# A fitted model's guesses for known or invented materials (not first-principles results)

When the amorphous alumina/largely disordered Zr<sub>3</sub>Ni interface is calculated with ML-DFT-r2SCAN (remark: a learned potential made the glass), the unrelaxed W<sub>sep</sub> is 3.9 J m⁻².

We ran ML-DFT-r2SCAN on BeNb on amorphous Al2O3 (remark: a learned potential made the glass) and found that its unrelaxed W<sub>sep</sub> is 2.7 J m⁻².

We ran ML-DFT-r2SCAN on crystalline Os3HfN4 on amorphous ZrO2 (remark: a learned potential made the glass) and found that its unrelaxed W<sub>sep</sub> is 1.8 J m⁻².

When the amorphous zirconia/crystalline ScTaC<sub>2</sub> interface, interfacial oxygen 2 nm⁻² is calculated with ML-DFT-r2SCAN (remark: a learned potential made the glass), the unrelaxed W<sub>sep</sub> is 4.3 J m⁻².

When the amorphous silica/Al<sub>3</sub>La interface is calculated with ML-DFT-r2SCAN (remark: a learned potential made the glass), the unrelaxed W<sub>sep</sub> is 1.5 J m⁻².

We ran ML-DFT-r2SCAN on the amorphous alumina/BiCr interface (remark: a learned potential made the glass) and found that its unrelaxed W<sub>sep</sub> is 0.2 J m⁻².

When crystalline ScZrN2 on amorphous ZrO2 with 4.5 O/nm² between them is calculated with ML-DFT-r2SCAN (remark: a learned potential made the glass), the unrelaxed W<sub>sep</sub> is 5.4 J m⁻².

When crystalline Al3VN4 on amorphous Al2O3 is calculated with ML-DFT-r2SCAN (remark: a learned potential made the glass), the unrelaxed W<sub>sep</sub> is 1.8 J m⁻².

When the amorphous zirconia/crystalline Al<sub>3</sub>Mo interface, interfacial oxygen 2 nm⁻² is calculated with ML-DFT-r2SCAN (remark: a learned potential made the glass), the unrelaxed W<sub>sep</sub> is 2.5 J m⁻².

When the amorphous zirconia/BaCo interface, interfacial oxygen 7 nm⁻² is calculated with ML-DFT-r2SCAN (remark: a learned potential made the glass), the unrelaxed W<sub>sep</sub> is 2.7 J m⁻².

We ran ML-DFT-r2SCAN on the amorphous zirconia/Nb<sub>3</sub>Pb interface (remark: a learned potential made the glass) and found that its unrelaxed W<sub>sep</sub> is 1.2 J m⁻².

When PbPt on amorphous HfSiO4 is calculated with ML-DFT-r2SCAN (remark: a learned potential made the glass), the unrelaxed W<sub>sep</sub> is 0.2 J m⁻².

We ran ML-DFT-r2SCAN on the amorphous zirconia/Hf<sub>3</sub>Ga interface, interfacial oxygen 2 nm⁻² (remark: a learned potential made the glass) and found that its unrelaxed W<sub>sep</sub> is 4.2 J m⁻².

We ran ML-DFT-r2SCAN on the amorphous alumina/largely disordered thallium interface (remark: a learned potential made the glass) and found that its unrelaxed W<sub>sep</sub> is 0.3 J m⁻².

When largely disordered Zn3W on amorphous HfO2 is calculated with ML-DFT-r2SCAN (remark: a learned potential made the glass), the unrelaxed W<sub>sep</sub> is 1.6 J m⁻².

When the amorphous hafnium silicate/largely disordered Zr<sub>3</sub>Zn interface, interfacial oxygen 4.5 nm⁻² is calculated with ML-DFT-r2SCAN (remark: a learned potential made the glass), the unrelaxed W<sub>sep</sub> is 2.5 J m⁻².